# Estimates from a network trained on simulations for possibly hypothetical materials (not simulated directly)

With ML-r2SCAN+rVV10 with HSE06 band edges, we obtain for orthorhombic Ge$_{2}$ON$_{2}$ (100) grown on cubic C (111) a valence band offset E$_{v}$(Ge$_{2}$ON$_{2}$) − E$_{v}$(C) of -0.56 eV.

With ML-r2SCAN+rVV10 with HSE06 band edges, we obtain for cubic GaAs (110) grown on cubic Si (111), coincidence cell 2 a valence band offset E$_{v}$(GaAs) − E$_{v}$(Si) of -0.17 eV.